Approximate values: calculated results with some random noise added.

Next is CdS0.25Se0.75/ZnS0.1875Te0.8125 on Cd0.5Mg0.5Se(110), where approximate HSE06+SOC puts the E_v(CdS0.25Se0.75) - E_v(ZnS0.1875Te0.8125) at -0.8 eV.
The short answer is that the approximate DFT (r2SCAN) segregation energy relative to bulk germanium for the GaAs/Ge(110) heterojunction with Si replacing an interfacial Ge atom (0.73×10¹⁴ per cm²) is about -0.13 eV.
Within the approximate DFT (r2SCAN) approximation, the E_b ((F(O)–Si(Hf))[+1] from F(O)[+1] + Si(Hf)[0], positive = bound) for F on O's site next to Si on Hf's site in monoclinic HfO2 (P21/c) takes the value 0.79 eV.
The short answer is that the approximate PBE0 charge-state transition level (+2/+1) referenced to the VBM for N(O)-V(O) in rutile GeO2 (P4_2/mnm) is 2.0 eV.
Density functional theory with approximate hybrid DFT (HSE06) puts the acceptor ionization energy (0/−1) for F(O)-V(Zr) in ordered Hf0.5Zr0.5O2 (Pc, an ordered alloy) (remark: the host may rearrange around F_O–v_Zr(0); F_O–v_Zr can rearrange into a lower defect) at 1.19 eV.
We report the approximate DFT (r2SCAN) segregation energy relative to bulk germanium for Al in place of Ge or Si at the interface of Ge on Si(110) (1.59×10¹⁴ per cm²) as 0.09 eV.
For He hopping between interstitial positions in rutile GeO2 (net charge 0), the migration barrier E_m in the [0 0 1] direction expected from approximate DFT (r2SCAN) is about 0.31 eV.
Density functional theory with approximate r2SCAN with HSE06 band edges puts the Schottky barrier Φ_n for HfSi on Ge(001) at 0.9 eV.
The entry for O in place of N at the interface of In0.25Ga0.75N on GaN(0001) (2.85×10¹⁴ per cm²) records the approximate DFT (r2SCAN) impurity segregation energy (interface minus bulk In0.25Ga0.75N) as 0.04 eV.
We report the approximate PBE0 E_b ((Lu(Hf)–Mg(Hf))[−1] from Lu(Hf)[−1] + Mg(Hf)[0], positive = bound) for Lu(Hf)-Mg(Hf) in baddeleyite-type HfO2 (remark: the host may rearrange around Lu_Hf–Mg_Hf(-1)) as about 0.1 eV.
With exchange and correlation described by approximate hybrid DFT (HSE06), the barrier to long-range migration in three dimensions for Zn hopping between interstitial positions in diamond-cubic Si (doubly positive) is about 0.71 eV.
Modelling bismuth substituted for arsenic at the interface of In0.5Al0.5As grown on In0.5Ga0.5As(001) (0.72×10¹⁴ per cm²) with approximate DFT (r2SCAN), one finds that the impurity segregation energy (interface minus bulk In0.5Al0.5As) is about -0.19 eV.
According to approximate hybrid DFT (HSE06), the E_b (Fermi level at the host's own trapped hole's level, positive = bound) for La on Hf's site next to Si on Hf's site in HfZrO4 (Pc, an ordered alloy) (remark: the host may rearrange around La_Hf–Si_Hf(+2); the host may rearrange around La_Hf(+2)) equals about 0.28 eV.
